Machine-learning estimates, not calculations

ML-r²SCAN+rVV10 gives a film of orthorhombic NiB(010) on cubic LuS(100) a work of separation of 2.11 J/m².

ML-r²SCAN+rVV10 gives a film of hexagonal Be(0001) on TaN(10-11) (P-6m2) a work of separation of 4.04 J/m².

ML-r²SCAN+rVV10 predicts that P42/mnm IrO2(101) on I41/a SrWO4(101) (remark: this method failed a lab check: work of separation) has a work of separation of 0.88 J/m².

ML-r²SCAN+rVV10 predicts that P-43m Cu3NbS4(100) on P-3m1 AgScSe2(10-14) has a work of separation of 0.9 J/m².

ML-r²SCAN+rVV10 gives Fm-3m MgSe(100) on F-43m CuI(100) a work of separation of 0.33 J/m².

ML-r²SCAN+rVV10 predicts that a film of cubic HfRu(111) on cubic Ta(111) has a work of separation of 6.81 J/m².

ML-r²SCAN+rVV10 gives a film of cubic AuZn(110) on orthorhombic PdSi(111) a work of separation of 2.43 J/m².

ML-r²SCAN+rVV10 gives a film of hexagonal Be(10-11) on rhombohedral Ga2O3(01-12) (remark: this method failed a lab check: work of separation) a work of separation of 2.45 J/m².

ML-r²SCAN+rVV10 gives a film of tetragonal SrZnF4(001) on cubic LiF(100) a work of separation of 0.59 J/m².

ML-r²SCAN+rVV10 predicts that a film of orthorhombic Ta5B6(111) on cubic Ag(100) has a work of separation of 2.46 J/m².

ML-r²SCAN+rVV10 predicts that TaSi2(10−11) (C40 type) covered by Sr(001) (remark: this method has passed no lab check, and failed one on pairs that react) has a work of separation of 1.89 J/m².

ML-r²SCAN+rVV10 gives a film of tetragonal AlGaAs2(112) [zincblende (110)] on rhombohedral RbLaO2(10-14) a work of separation of 0.45 J/m².

ML-r²SCAN+rVV10 gives a film of cubic YH2(110) on orthorhombic AlGaN2(100) [wurtzite (11-20)] (remark: this method failed a lab check: work of separation) a work of separation of 1.7 J/m².

ML-r²SCAN+rVV10 gives a film of cubic RuAl(111) on cubic Ni(111) a work of separation of 4.28 J/m².

ML-r²SCAN+rVV10 predicts that a film of hexagonal LiO(0001) on rhombohedral CaSnO3(0001) has a work of separation of 1.59 J/m².

ML-r²SCAN+rVV10 gives N-terminated Ti3AlN(111) (antiperovskite type) covered by Ru(0001) (remark: this method has passed no lab check, and failed one on pairs that react) a work of separation of 4.51 J/m².

ML-r²SCAN+rVV10 predicts that C2/m NbAs2(001) on P213 RuSi(110) (remark: this method failed a lab check: work of separation) has a work of separation of 3.07 J/m².

ML-r²SCAN+rVV10 predicts that a film of monoclinic Ni3Sn4(001) on tetragonal Pt2Si(100) has a work of separation of 2.61 J/m².

ML-r²SCAN+rVV10 gives Im-3m Mo(110) on Fm-3m Rb2Te(110) (remark: this method failed a lab check: work of separation) a work of separation of 0.96 J/m².

ML-r²SCAN+rVV10 gives a film of hexagonal NiAs(10-11) on TaN(10-10) (P-6m2) a work of separation of 1.59 J/m².

ML-r²SCAN+rVV10 predicts that Fddd TiSi2(001) on P63/mcm Y5Ge3(0001) has a work of separation of 2.73 J/m².

ML-r²SCAN+rVV10 gives a film of hexagonal Ta2GaC(0001) on cubic ZrB12(111) a work of separation of 7.92 J/m².

ML-r²SCAN+rVV10 gives a film of hexagonal YbSi2(11-21) on orthorhombic InI(001) (remark: this method failed a lab check: work of separation) a work of separation of 0.82 J/m².

ML-r²SCAN+rVV10 predicts that Fm-3m Ca(100) on Fm-3m LaSe(100) has a work of separation of 0.73 J/m².

ML-r²SCAN+rVV10 predicts that Zn(0001) on N-ended Ti3AlN(001) (antiperovskite structure) (remark: this method has passed no lab check, and failed one on pairs that react) has a work of separation of 1.93 J/m².

ML-r²SCAN+rVV10 predicts that a film of tetragonal Nb4O5(100) on hexagonal ScB2(10-11) has a work of separation of 3.03 J/m².

ML-r²SCAN+rVV10 predicts that a film of orthorhombic Cr3C2(100) on cubic Fe3Al(100) has a work of separation of 5.22 J/m².

ML-r²SCAN+rVV10 predicts that P6422 TaSi2(10-11) on F-43m CdTe(111)B (remark: this method failed a lab check: work of separation) has a work of separation of 1.13 J/m².

ML-r²SCAN+rVV10 predicts that a film of cubic ZrN(100) on cubic NaCl(100) (remark: this method failed a lab check: work of separation) has a work of separation of 0.39 J/m².

ML-r²SCAN+rVV10 gives Cmcm HfGe2(010) on P6322 BaAl2O4(0001) (remark: this method failed a lab check: work of separation) a work of separation of 1.53 J/m².

ML-r²SCAN+rVV10 predicts that a film of tetragonal K2UO4(001) on cubic Li3NbO4(100) has a work of separation of 0.56 J/m².

ML-r²SCAN+rVV10 predicts that a film of hexagonal Ti3AlC2(0001) on tetragonal CuInS2(101) (remark: this method failed a lab check: work of separation) has a work of separation of 3.56 J/m².